Estimated by a model fitted to DFT

1. fluorite-type CaF$_{2}$ (Fm$\bar{3}$m, No. 225), vanadium interstitial migration, q = +5: surrogate HSE06 migration barrier 2.43 eV
2. bixbyite In$_{2}$O$_{3}$ (Ia$\bar{3}$, No. 206), migration of the Ta$_\text{In}$–V$_\text{In}$ pair, q = -2: ML-HSE06 migration barrier 2.96 eV
3. HfSiO4 (I41/amd), As migration by the interstitial mechanism, zircon-type, charge +5: ML-estimated r²SCAN migration barrier 1.48 eV
4. rutile SnO$_{2}$ (P4$_{2}$/mnm, No. 136), K interstitial migration, q = +1: surrogate r²SCAN migration barrier 0.35 eV
5. rhombohedral YOF (R$\bar{3}$m, No. 166), migration of the Ti$_\text{Y}$–V$_\text{Y}$ pair, q = -2: ML-predicted r²SCAN migration barrier 3.1 eV
6. rhombohedral LaAlO$_{3}$ (R$\bar{3}$c, No. 167), Ge interstitial migration, q = +4: surrogate HSE06 migration barrier 1.93 eV
7. InP (F-43m), Ru migration by the interstitial mechanism, zinc-blende, charge +2: ML-predicted HSE06 migration barrier 1.34 eV
8. 4H-SiC (P6$_{3}$mc, No. 186), migration of the W$_\text{Si}$–V$_\text{Si}$ pair, q = -2: ML-estimated r²SCAN migration barrier 3.78 eV
9. Nb, He interstitial migration: ML-estimated r²SCAN migration barrier 0.14 eV
10. Ge, Ga interstitial migration, q = 0: ML-r²SCAN migration barrier 0.85 eV
11. HfO2 (Pca21), As migration by the vacancy mechanism, polar orthorhombic, on O's site, paired with a vacancy of O, charge +1: surrogate r²SCAN migration barrier 2.2 eV
12. AlAs, migration of the N$_\text{As}$–V$_\text{As}$ pair, q = +1: ML-r²SCAN migration barrier 2.68 eV